All results below come from a machine-learned surrogate that estimates what the named method would give; none is a calculation or measurement. Some random noise has been added.

According to ML-estimated HSE06 hybrid DFT, the complex binding energy (neutral defects, positive means attraction) for the complex formed by a Fe-on-In substitution and a Ti interstitial in zinc blende InP (#216) equals 1.80 eV.
The work of separation after relaxation obtained with ML-estimated r2SCAN meta-GGA for a film of Ir(001) on ZrO2(-111) (baddeleyite type) with 4.5 Ti atoms per square nanometre at the interface (remark: not checked against measurements) is 1.6 J m⁻².
According to ML-estimated r2SCAN meta-GGA, the interface segregation energy (lowest-energy interface site minus semiconductor bulk site) for an extra Co atom between lattice sites placed at the Pd5In3-on-Ge(100) interface (remark: an idealized interface) equals -1.7 eV.
With the ML-estimated HSE06 hybrid DFT functional, the pairing energy (isolated defects minus complex) for neutral defects for a nearest-neighbor F<sub>i</sub>–Co<sub>i</sub> pair in rock salt MgO works out to about 5.23 eV.
The entry for Ta(110) bonded to HfO2(101) (tetragonal zirconia type) with 3.0e14 N atoms per square centimetre in between (remark: this method failed a lab check: a work of adhesion's change between two substrates) records the ML-estimated r2SCAN+rVV10 film-substrate work of separation (including relaxation, with the impurity remaining on the surface where it is more stable) as 2.2 J m⁻².
The predicted attachment energy (one extra neutral interstitial joining a neutral cluster, positive if bound) for Si-I containing one Ti atom in an interstitial position attached to a vacancy whose nearest neighbours include one As, using ML-estimated HSE06 hybrid DFT, is 3.2 eV.
In the case of one Sb atom in place of a host Si atom at the junction of ScGa (relaxed from COD 2310243) and SiGe(100) (remark: an idealized interface), the interfacial dopant segregation energy from ML-estimated r2SCAN meta-GGA is -0.1 eV.
Density functional theory with ML-estimated r2SCAN+rVV10 puts the relaxed adhesion energy (work per area to split the interface, minimized over which surface keeps the impurity) for Sb(0001) on Si-terminated FeSi-type CoSi(111) with O at 8.3 atoms per nm² between them (remark: this method has passed no lab check, and failed one on pairs that react) at 0.75 J m⁻².
The ML-estimated HSE06 hybrid DFT number for the incremental interstitial binding energy of a vacancy whose nearest neighbours include one B in germanium with the N_i defect attached (remark: all defects neutral) is 3.6 eV.
With the ML-estimated r2SCAN meta-GGA functional, the segregation energy per dopant atom for interstitial B at the boundary between Si(100) and a film of Ir (remark: an idealized interface) works out to about -4.1 eV.
Evaluating the capture energy (drop in energy on adding one neutral interstitial to the neutral cluster) for Ru at an interstitial site trapped by the C4V cluster in α-germanium with ML-estimated HSE06 hybrid DFT gives about 2.8 eV.
Result for an extra F atom between lattice sites at the interface that SiGe(100) forms with ScCo (remark: an idealized interface), ML-estimated r2SCAN meta-GGA level, interface segregation energy (lowest-energy interface site minus semiconductor bulk site): -2.0 eV.
Within the ML-estimated r2SCAN+rVV10 approximation, the relaxed film-substrate work of separation for Ir(111) on ZrO2(001) (baddeleyite type) with H at 11.2 atoms per nm² where the two meet (remark: this method failed a lab check: a work of adhesion's change between two substrates) takes the value 0.81 J m⁻².
Going by ML-estimated r2SCAN meta-GGA, the dopant segregation energy (positive if the dopant prefers the semiconductor interior to every interface site) for interstitial O at the interface between Lu3Si5 and Ge(110) (remark: an idealized interface) should be -4.1 eV.
